indium arsenide/SiGe (Ge content 6.25%) interface grown on Ge(110) / ML-HSE06+SOC (remark: this method failed a lab check) / VBO (InAs − Si₀.₉₃₇₅Ge₀.₀₆₂₅) 0.48 eV
Ti₂Pd contact on aluminum phosphide (001) / ML-DFT-r2SCAN / interfacial energy 0.29 J/m²
ZrPd₆Sn (P4/mmm, no. 123), (001) surface / ML-DFT-r2SCAN / γ_surf 1.53 J/m²
a-Hf₀.₄₉Al₀.₃₆Sc₀.₁₅O₀.₇₄₉N₀.₆₆₄ / ML-r2SCAN with HSE06's shift (remark: a learned potential made the glass; this method failed a lab check) / predicted Tauc bandgap Eg 3.59 eV
ZrGeTe₄(010) (Cmc2₁)/copper indium diselenide (101) (I4̄2d) heterojunction / ML-r2SCAN+rVV10 with HSE06 band edges / VBO (ZrGeTe₄ − CuInSe₂) 0.51 eV
platinum(001) bonded to TiSi-terminated pentatitanium trisilicide (101̄1) (Mn5Si3 type) / ML-r2SCAN+rVV10 (remark: this method failed a lab check) / work of separation 5.31 J/m²
pentamagnesium digallide contact on O-terminated diamond(110) / ML-r2SCAN with HSE06 band edges (remark: this method failed a lab check) / electron Schottky barrier 3.54 eV
CePtAs (P6₃/mmc, no. 194), (101̄0) surface / ML-DFT-r2SCAN / workfunction 3.52 eV
PaTiVRhCl13 (Pnnn) / ML-r2SCAN+U+rVV10 / effective mass of a hole (m*h) 9.6 mₑ
Mg3ZnO4 (I-43m), Li on Mg's site / an ML model of the study of a defect (r2SCAN, against HSE06's band edges, with one trapped carrier's self-interaction removed) (remark: further charges may be stable) / defect formation enthalpy at mid-gap EF under the growth conditions most favourable to the defect -0.48 eV
TiNbLaAl (P4mm, no. 99) / ML-DFT-r2SCAN / ωp 3.46 eV
Sr₂CaWO₆ (I4/m, no. 87), strontium-on-calcium antisite defect (Sr_{Ca}), at the chemical potential limit most favorable to the defect / ML-r2SCAN with HSE06 band edges (remark: further charges may be stable) / defect formation enthalpy with the Fermi energy at midgap 0.44 eV